Machine-learning estimates, not calculations

{"formula": "bixbyite In2O3", "case": "defect pair of a N interstitial defect and Al incorporated on the In sublattice (N_i–Al_In)", "xc": "surrogate HSE06", "pair binding energy for Al_In⁺¹ + N_i⁺² → (Al_In–N_i)⁺³ (positive if bound) [eV]": 0.86}
{"formula": "Si", "case": "defect pair of a Fe interstitial defect and substitutional Pd (Fe_i–Pd_Si)", "xc": "ML-HSE06", "pair binding energy for Pd_Si⁻¹ + Fe_i⁰ → (Pd_Si–Fe_i)⁻¹ (positive if bound) [eV]": 0.88}